Machine-learning estimates, not calculations

formula, symmetry, case, theory, remark, result
anatase (TiO2), -, complex of interstitial N and interstitial Cu (N_i–Cu_i), ML-estimated HSE, shallow levels aren't counted, transition level (4+/3+) above E_v 1.81 eV
monoclinic HfZrO4, "Pc, no. 7", "complex of Ti substituting for Zr and Na substituting for Hf (Ti_Zr–Na_Hf), compositionally ordered alloy", ML-HSE, shallow levels aren't counted, transition level (3-/4-) above E_v 4.44 eV
wurtzite AlN, -, complex of Fe substituting for Al and B substituting for Al (Fe_Al–B_Al), estimated HSE, shallow levels aren't counted, donor level (1+/0) above E_v 0.71 eV
α-quartz SiO2, P3221, Zn on Si's site next to a vacancy of O, ML-predicted HSE, shallow levels aren't counted, donor level (1+/0) above E_v 1.65 eV
polar orthorhombic HfO2, "Pca2_1, no. 29", complex of Lu substituting for Hf and F substituting for O (Lu_Hf–F_O), ML-HSE, shallow levels aren't counted, transition level (0/2-) above E_v 5.62 eV
rutile SnO2, "P4_2/mnm, no. 136", complex of Na substituting for Sn and Cu substituting for Sn (Na_Sn–Cu_Sn), ML-predicted HSE, shallow levels aren't counted, acceptor ionization energy (0/1-) 0.96 eV
cubic BN, "F-43m, no. 216", complex of interstitial C and As substituting for N (C_i–As_N), estimated HSE, shallow levels aren't counted, double donor level (2+/1+) above E_v 1.32 eV
diamond-cubic Ge, "Fd-3m, no. 227", complex of interstitial Li and interstitial Li (Li_i–Li_i), ML-estimated HSE, shallow levels aren't counted, transition level (2+/0) above E_v 0.63 eV
rhombohedral LaAlO3, R-3c, K on Al's site next to Lu on Al's site, ML-predicted HSE, shallow levels aren't counted, transition level (0/2-) above E_v 1.44 eV
2H-WSe2, -, complex of Ta substituting for W and Na substituting for W (Ta_W–Na_W), surrogate HSE, shallow levels aren't counted, triple acceptor level (2-/3-) above E_v 1.23 eV
wurtzite BeO, P63mc, Ga on Be's site next to K on Be's site, ML-HSE, shallow levels aren't counted, transition level (0/2-) above E_v 7.71 eV
monoclinic InGaZnO4, "P2/m, no. 10", "complex of Sb substituting for Zn and Al substituting for In (Sb_Zn–Al_In), compositionally ordered alloy", ML-estimated HSE, shallow levels aren't counted, double donor level (2+/1+) above E_v 2.1 eV
hexagonal La2O3, "P-3m1, no. 164", complex of Hf substituting for La and Ca substituting for La (Hf_La–Ca_La), ML-HSE, shallow levels aren't counted, transition level (0/2-) above E_v 4.96 eV
baddeleyite (ZrO2), -, complex of S substituting for O and Al substituting for Zr (S_O–Al_Zr), ML-predicted HSE, shallow levels aren't counted, transition level (1+/1-) above E_v 2.3 eV
wurtzite ZnO, -, complex of As substituting for O and Ag substituting for Zn (As_O–Ag_Zn), ML-estimated HSE, shallow levels aren't counted, double acceptor level (1-/2-) above E_v 2.51 eV
CuAu-I ordered InGaAs2, -, "complex of interstitial vanadium and Ta substituting for In, compositionally ordered alloy", ML-estimated HSE, shallow levels aren't counted, double donor level (2+/1+) above E_v 0.22 eV
zircon (ZrSiO4), -, complex of Nb substituting for Si and As substituting for Zr (Nb_Si–As_Zr), ML-estimated HSE, shallow levels aren't counted, acceptor ionization energy (0/1-) 4.83 eV
cubic BAs, "F-43m, no. 216", complex of Si substituting for As and Li substituting for B (Si_As–Li_B), ML-estimated HSE, shallow levels aren't counted, double acceptor level (1-/2-) above E_v 1.22 eV
theta-Al2O3, -, complex of Sn substituting for Al and Ba substituting for Al (Sn_Al–Ba_Al), estimated HSE, shallow levels aren't counted, double donor level (2+/1+) above E_v 0.69 eV
MgO, Fm-3m, As on Mg's site next to Ti on Mg's site, estimated HSE, shallow levels aren't counted, double donor level (2+/1+) above E_v 4.22 eV
beta-Ga2O3, "C2/m, no. 12", complex of Zn substituting for Ga and I substituting for O (Zn_Ga–I_O), ML-HSE, shallow levels aren't counted, transition level (4+/2+) above E_v 0.64 eV
hafnon (HfSiO4), -, complex of interstitial Co and Al substituting for Hf (Co_i–Al_Hf), estimated HSE, shallow levels aren't counted, double acceptor level (1-/2-) above E_v 6.53 eV
CaF2, Fm-3m, vacancy of F next to interstitial Li, ML-estimated HSE, shallow levels aren't counted, donor level (1+/0) above E_v 7.2 eV
sinoite (Si2N2O), -, complex of interstitial F and S substituting for O (F_i–S_O), estimated HSE, shallow levels aren't counted, double donor level (2+/1+) above E_v 0.32 eV